Surrogate-model predictions for known or invented materials

LaPd₄Te₂(100) surface (P2/m, No. 10) by ML-r²SCAN => adsorption energy of H by r2SCAN -0.29 eV
VNi2Te3 (P21/m), (20-1) surface by ML-RPBE => adsorption energy of S by RPBE 0.77 eV